ML-HSE06 + SOC predicts that Si0.0625Ge0.875Sn0.0625/Si0.3125Ge0.6875 on Si0.25Ge0.75(110) (remark: this method failed a lab check) has a hole barrier from the first layer into the second of 0.39 eV.
ML-r²SCAN gives ZnCr$_2$Ge in Cmcm, orthorhombic a plasma frequency of 2.49 eV.
ML-DD-RSH-CAM predicts that Sb incorporated on the Se sublattice in gallium(II) selenide in P6$_3$/mmc, hexagonal (remark: further charges may be stable) has a transition level above valence band (0/-1) of 0.47 eV.
ML-r2SCAN+rVV10 gives SrO$_2$(001) (I4/mmm) with a Ta$_2$C(10$\bar{1}$0) (P$\bar{3}$m1) overlayer (remark: this method failed a lab check) a work of separation of 6.72 J/m².
ML-r2SCAN+rVV10 with HSE06 band edges gives the Re(0001)/single-layer PtS$_2$ junction (remark: this method failed a lab check) an electron barrier of 1.20 eV.
ML-r²SCAN gives InCu$_2$BTe$_4$ in I$\bar{4}$, tetragonal a shear modulus of 29.4 GPa.
ML-r²SCAN gives a-Co-Al-Nb (20 at.% Al and 6 at.% Nb, balance Co) (remark: a learned potential made the glass) a density of 7.65 g/cm³.
ML-r²SCAN predicts that amorphous Se77Mg23 oxynitride with 8% N (remark: a learned potential made the glass) has a predicted gap with tail states of 2.89 eV.